This document contains no calculations or measurements, only machine-learned estimates of what each named method would give. Some random noise has been added.

Note that the ML-estimated HSE06 defect-pair binding energy for a pair of adjacent defects in SiGe, ordered as zinc blende (the real alloy is random) comprising Ru on the Si sublattice and Ag on the Si sublattice (remark: all defects neutral) is 0.3 eV.
Property: energy of segregation (dopant at the optimal interface site minus dopant in the semiconductor); system: H at an interstitial site at the junction of amorphous La0.6Sc0.4O1.5 and SiGe(001) (remark: an idealized interface; a learned potential made the glass); ML-estimated r2SCAN value: -0.9 eV.
This section concerns an extra vanadium atom between lattice sites in the first coordination shell of the S interstitial in SiGe (F-43m) (remark: all defects neutral), whose binding energy in ML-estimated HSE06 is 1.0 eV.
Method: ML-estimated HSE06; property: pair binding energy; structure: Re occupying one Si site in the first coordination shell of a substitutional Ru atom in silicon (remark: all defects neutral); value: 1.2 eV.
The predicted best-site segregation energy for substitutional Mg at the interface of Pd3Pb on SiGe(001) (remark: an idealized interface), using ML-estimated r2SCAN, is -2.2 eV.
This section concerns a pair of adjacent defects in quartz-type GeO2 comprising Br substituting for O and one Nb atom in an interstitial position, whose defect binding energy (pair and separate parts all uncharged, positive means bound) in ML-estimated HSE06 is about -0.5 eV.
For the nearest-neighbour configuration of P occupying one O site and Cu at a site normally held by Hf in monoclinic HfO2, the ML-estimated HSE06 binding energy (separated minus paired, all defects neutral) is 4.34 eV.
Next is the first-neighbour pair formed by Ba at a site normally held by Zr and a single N atom replacing O in monoclinic ZrO2, where ML-estimated HSE06 puts the defect-pair binding energy (all species neutral, positive for attraction) at about 1.2 eV.
The ML-estimated HSE06 functional places the pair binding energy for the Zr_i defect as a nearest neighbour of one Hf atom in place of a host Al atom in LaAlO3 (R-3c) (remark: all defects neutral) at about 0.3 eV.
ML-estimated r2SCAN predicts the relaxed work of separation for an overlayer of Nb(110) on CuAl2-type Ta2B(101) with an amount of F equivalent to 1/3 ML at the buried interface (remark: not checked against measurements) to be 2.1 J/m2.
